Estimated by a model fitted to DFT

formula  functional  remark  result
Ti5Al2C3(0001) (R-3m)/ScGe(111) (Cmcm)  estimated r2SCAN+rVV10  -  work of separation per unit area 3.23 J m-2
Fm-3m ZrO2(110) on F-43m YNiSb(110)  estimated r2SCAN+rVV10  -  work of separation per unit area 2.03 J m-2
YPt2(110) (Fd-3m)/HgPo(110) (Fm-3m)  estimated r2SCAN+rVV10  -  work of separation per unit area 2.14 J m-2
NbN(100) (Fm-3m)/PtSe2(0001) (P-3m1)  estimated r2SCAN+rVV10  -  work of separation per unit area 1.27 J m-2
Pm-3m MgPd(110) on R-3m MoB2(10-14)  estimated r2SCAN+rVV10  -  work of separation per unit area 2.61 J m-2
YInO3(10-10) (P63cm)/SnF3(100) (Fm-3m)  estimated r2SCAN+rVV10  -  work of separation per unit area 1.74 J m-2
Fe3Al(100) (Fm-3m)/PtGe(001) (Pnma)  estimated r2SCAN+rVV10  -  work of separation per unit area 3.44 J m-2
Nb5N6(10-12) (P63/mcm)/W2C(010) (Pbcn)  estimated r2SCAN+rVV10  -  work of separation per unit area 3.61 J m-2
ZrTe2(0001) (P-3m1)/Hf2Si(211) (I4/mcm)  estimated r2SCAN+rVV10  -  work of separation per unit area 1.21 J m-2
W2C(101) (Pbcn)/RbYS2(0001) (R-3m)  estimated r2SCAN+rVV10  this method failed a lab check: work of separation  work of separation per unit area 0.41 J m-2
SiO2(001) (I-42d)/SrY2O4(001) (Pnma)  estimated r2SCAN+rVV10  -  work of separation per unit area 2.06 J m-2
FeAl6(111) (Cmcm)/NbSe3(001) (P21/m)  estimated r2SCAN+rVV10  -  work of separation per unit area 1.08 J m-2
HfTe2(0001) (P-3m1)/HfTe5(010) (Cmcm)  estimated r2SCAN+rVV10  -  work of separation per unit area 0.24 J m-2
interface between Ce(111) and TaSi2(0001)  estimated r2SCAN+rVV10  this method has passed no lab check, and failed one on pairs that react  interface separation energy 3.26 J m-2
P63/mmc Ta3AlC2(0001) on P63mc AlN(11-20)  estimated r2SCAN+rVV10  this method failed a lab check: work of separation  work of separation per unit area 2.77 J m-2
Mo5Si3(110) (I4/mcm)/RbSmO2(10-14) (R-3m)  estimated r2SCAN+rVV10  this method failed a lab check: work of separation  work of separation per unit area 1.3 J m-2
Pna21 CdP2(110) on P63mc GaN(10-10)  estimated r2SCAN+rVV10  -  work of separation per unit area 1.09 J m-2
Pm-3m Cu3Au(100) on Pm-3m ZrRu(100)  estimated r2SCAN+rVV10  -  work of separation per unit area 3.73 J m-2
interface between CuAu(101) and Sr-ended SrVO3(001)  estimated r2SCAN+rVV10  this method has passed no lab check, and failed one on pairs that react  interface separation energy 1.16 J m-2
Pmmn CuTe(001) on P42/mnm GeO2(110)  estimated r2SCAN+rVV10  this method failed a lab check: work of separation  work of separation per unit area 0.33 J m-2
Ir(111) (Fm-3m)/Sr3SiO5(110) (P4/ncc)  estimated r2SCAN+rVV10  this method failed a lab check: work of separation  work of separation per unit area 1.25 J m-2
Fm-3m ZrO2(111) on Fd-3m C(100)  estimated r2SCAN+rVV10  -  work of separation per unit area 2.41 J m-2
Cmcm ScGe(111) on Fm-3m Xe(100)  estimated r2SCAN+rVV10  this method failed a lab check: work of separation  work of separation per unit area 0.17 J m-2
AuSn(10-11) (P63/mmc)/NdTe(100) (Fm-3m)  estimated r2SCAN+rVV10  -  work of separation per unit area 1.43 J m-2
Al(110) (Fm-3m)/Sm2O2S(0001) (P-3m1)  estimated r2SCAN+rVV10  this method failed a lab check: work of separation  work of separation per unit area 1.29 J m-2
ZrSi2(010) (Cmcm)/NiSi(111) (Pnma)  estimated r2SCAN+rVV10  -  work of separation per unit area 3.56 J m-2
Ca3GeO(121) (Imma)/K2O(110) (Fm-3m)  estimated r2SCAN+rVV10  -  work of separation per unit area 1.02 J m-2
Sr2PdO3(001) (Immm)/Rb2PbCl6(111) (Fm-3m)  estimated r2SCAN+rVV10  -  work of separation per unit area 0.67 J m-2
SrMg2Bi2(0001) (P-3m1)/NaNO3(0001) (R-3c)  estimated r2SCAN+rVV10  -  work of separation per unit area 0.6 J m-2
NbRu(111) (P4/mmm)/Ba2SnO4(001) (I4/mmm)  estimated r2SCAN+rVV10  this method failed a lab check: work of separation  work of separation per unit area 2.09 J m-2
Co2Al9(001) (P21/c)/CaPtO3(011) (Cmcm)  estimated r2SCAN+rVV10  this method failed a lab check: work of separation  work of separation per unit area 3.41 J m-2
Ir3Ge7(110) (Im-3m)/CaCl2(010) (Pnnm)  estimated r2SCAN+rVV10  this method failed a lab check: work of separation  work of separation per unit area 0.75 J m-2